Within ML-r²SCAN, Ga2CuCa (Cmcm, No. 63) is found to have a spin polarisation at the Fermi level of 5 %.
Within ML-r²SCAN, In2Ca2Pt4B (R-3, No. 148) is found to have a total DOS at the Fermi energy of 0.330 per eV per atom.
MgSiO3 (P2_1/c, No. 14) was studied in ML-HSE06, where its estimated direct gap E_g^dir equals 6.84 eV.
Within ML-r²SCAN, CoV4Si (Cmmm, No. 65) is found to have an Im ε_inter at ħω = 0.75 eV of 55.
Within ML-r2SCAN+rVV10, Cd3TeS2 (Fdd2, No. 43) is found to have a lattice vibrational free energy at 100 K of 19.3 meV/atom.
YSi2Ga6 (P6/mmm, No. 191) was studied in ML-r²SCAN, where its average elastic wave velocity v_m equals 2.27 km/s.
Within ML-r²SCAN, Ga2Sc8As (C2/m, No. 12) is found to have a cell volume per atom of 21.6 Å³/atom.
Ca3Ga2Ge3 (Cmcm) was studied in ML-r²SCAN, where its optical reflectivity R at 650 nm equals 44.8 %.
Mn2IBr2H (Pmn2_1, No. 31) was studied in ML-r2SCAN+U+rVV10 shifted to the HSE06 gap, where its real refractive index (589 nm) equals 2.06.
A neutral V_H center in C9H12N6O5 (P-1, No. 2) (H-rich) was studied in ML-r²SCAN, where its net magnetic moment change Δμ equals 1.00 μ_B.
Ca4ThAlCu3Ir (P3m1) was studied in ML-r²SCAN, where its ω_p,max equals 2.95 eV.
Within ML-r2SCAN+rVV10, the Pt2Si(100)/Tl2BeF4(100) interface is found to have a shortest distance across the interface of 1.98 Å.